Zn2SnSe4 (space group I-42m) by ML-r2SCAN and PBEsol+U => total (electronic + ionic) dielectric constant 11
BaBiAlS4 (space group P2_1/m) by ML-r2SCAN and r2SCAN+rVV10 => total (electronic + ionic) dielectric constant 25
Mn2IF3 (space group Pc) by ML-r2SCAN+U and HSE06 => total (electronic + ionic) dielectric constant 9
NaAlS2 (space group I-42d) by ML-r2SCAN meta-GGA => total (electronic + ionic) dielectric constant 7
NaScS2 (space group R-3m) by ML-r2SCAN meta-GGA => total (electronic + ionic) dielectric constant 14
ZnSiP2 (space group P-4m2) by ML-r2SCAN meta-GGA => total (electronic + ionic) dielectric constant 11
KTlSO4 (space group P21/m) by ML-r2SCAN and HSE06 => total (electronic + ionic) dielectric constant 11
ordered MgTe0.5S0.5 (space group P-4m2) by ML-r2SCAN meta-GGA => total (electronic + ionic) dielectric constant 7
Fe2SiO4 (space group Pnma) by ML-r2SCAN and HSE06 => total (electronic + ionic) dielectric constant 9
CuMg30AlO32 (space group P4/mmm) by ML-r2SCAN meta-GGA => total (electronic + ionic) dielectric constant 10
LiAl7B2C7 (space group Pbam) by ML-r2SCAN meta-GGA => total (electronic + ionic) dielectric constant 15
ordered Sr1.75Ca0.25GeSe3.5S0.5 (space group P-1) by ML-r2SCAN and r2SCAN+rVV10 => total (electronic + ionic) dielectric constant 13
double perovskite Sr2ZnUO6 by ML-r2SCAN meta-GGA => total (electronic + ionic) dielectric constant 17
SrI2·2H2O (space group C2/c) by ML-r2SCAN meta-GGA => total (electronic + ionic) dielectric constant 8
La2PtO5 (space group Pnma) by ML-r2SCAN meta-GGA => total (electronic + ionic) dielectric constant 19
Pr2GeO4(CBr2) (space group P-1) by ML-r2SCAN meta-GGA => total (electronic + ionic) dielectric constant 12
BeCoCr4O8 (space group F-43m) by ML-r2SCAN+U and PBEsol+U => total (electronic + ionic) dielectric constant 10
Ba2YScO5 (space group Cmc21) by ML-r2SCAN meta-GGA => total (electronic + ionic) dielectric constant 18
Sr5CaTe6 (space group C2/m) by ML-r2SCAN and r2SCAN+rVV10 => total (electronic + ionic) dielectric constant 11
Na3GaO3 (space group C2/m) by ML-r2SCAN meta-GGA => total (electronic + ionic) dielectric constant 7
AgCu2TaS4 (space group I-42m) by ML-HSEsol => total (electronic + ionic) dielectric constant 7
BaSrNBr (space group R-3m) by ML-r2SCAN meta-GGA => total (electronic + ionic) dielectric constant 21
ordered Sn0.5Ge0.5Te (space group R-3m) by ML-r2SCAN+rVV10 => total (electronic + ionic) dielectric constant 204
CrF3·2H2O (space group P21/c) by ML-r2SCAN+U+rVV10 and HSE06 => total (electronic + ionic) dielectric constant 5.0